A fitted model's guesses:

Crystal	Theory	Remark	VBM of the first layer relative to the second layer [eV]
interface of AlxGa1−xAs (x = 0.75) with In0.5Al0.5As0.4375P0.5625, pseudomorphic on GaAs(001)	ML-HSE06 with spin–orbit coupling	this method failed a lab check	0.03
Si0.75Ge0.15625Sn0.09375/Si0.78125Ge0.15625Sn0.0625 on GaAs(001)	ML-HSE06 with spin–orbit coupling	this method failed a lab check	0.03
interface of ZnxCd1−xSe (x = 0.1875) with In0.625Ga0.375As0.75Sb0.25, pseudomorphic on InP(110)	ML-HSE06 with spin–orbit coupling	this method failed a lab check	-1.16
interface of GaAs1−xPx (x = 0.5625) with Al0.625Ga0.375As0.5Sb0.5, pseudomorphic on GaAs(001)	ML-HSE06 with spin–orbit coupling	this method failed a lab check	-0.53
interface of InxGa1−xSb (x = 0.4375) with InAs, pseudomorphic on GaSb(001)	ML-HSE06 with spin–orbit coupling	this method failed a lab check	0.73
In0.4375Ga0.5625P/AlP on GaP(001)	ML-HSE06 with spin–orbit coupling	this method failed a lab check	0.77
AlSb/In0.1875Al0.8125As0.4375Sb0.5625 on GaSb(110)	ML-HSE06 with spin–orbit coupling	this method failed a lab check	0.16
interface of In0.8125Al0.1875As0.5625P0.4375 with InxGa1−xSb (x = 0.1875), pseudomorphic on GaAs0.375Sb0.625(110)	ML-HSE06 with spin–orbit coupling	this method failed a lab check	-1.17